{"formula": "titanium dioxide (101) [I41/amd]/cubic zinc gallate (100) stack", "xc": "ML-r2SCAN+rVV10", "remark": "this method failed a lab check", "interfacial work of separation [J/m^2]": 2.01}
{"formula": "orthorhombic magnesium silicon nitride (100)/cubic gallium arsenide (110) stack", "xc": "ML-r2SCAN+rVV10", "remark": "this method failed a lab check", "interfacial work of separation [J/m^2]": 1.10}
{"formula": "orthorhombic LiC (011)/trigonal lanthanum oxide (0001) stack", "xc": "ML-r2SCAN+rVV10", "remark": "this method failed a lab check", "interfacial work of separation [J/m^2]": 0.79}
{"formula": "cubic barium zirconate (100)/orthorhombic copper zinc silicon sulfide (010) stack", "xc": "ML-r2SCAN+rVV10", "remark": "this method failed a lab check", "interfacial work of separation [J/m^2]": 0.66}
{"formula": "tetragonal Ta4N5 (001)/orthorhombic Li2PdO2 (001) stack, lattice match 2", "xc": "ML-r2SCAN+rVV10", "remark": "this method failed a lab check", "interfacial work of separation [J/m^2]": 2.03}
{"formula": "cubic MgSe2 (100)/cubic aluminum phosphide (110) stack", "xc": "ML-r2SCAN+rVV10", "remark": "this method failed a lab check", "interfacial work of separation [J/m^2]": 0.73}
{"formula": "F-43m BP(100) on F-43m InP(110)", "xc": "ML-r2SCAN+rVV10", "remark": "this method failed a lab check", "interfacial work of separation [J/m^2]": 1.83}
{"formula": "monoclinic niobium ditelluride (20-1)/cubic indium antimonide (110) stack", "xc": "ML-r2SCAN+rVV10", "remark": "this method failed a lab check", "interfacial work of separation [J/m^2]": 0.28}
{"formula": "cubic aluminum (110)/tetragonal silver pertechnetate (001) stack", "xc": "ML-r2SCAN+rVV10", "remark": "this method failed a lab check", "interfacial work of separation [J/m^2]": 2.90}
{"formula": "Pm-3m TlBr(110) on Fd-3m Ge(100), fit 4", "xc": "ML-r2SCAN+rVV10", "remark": "this method failed a lab check", "interfacial work of separation [J/m^2]": 0.65}
{"formula": "cubic vanadium dihydride (111)/cubic strontium titanate (110) stack", "xc": "ML-r2SCAN+rVV10", "remark": "this method failed a lab check", "interfacial work of separation [J/m^2]": 0.99}
{"formula": "cubic HoTl (110)/cubic strontium titanate (100) stack", "xc": "ML-r2SCAN+rVV10", "remark": "this method failed a lab check", "interfacial work of separation [J/m^2]": 2.46}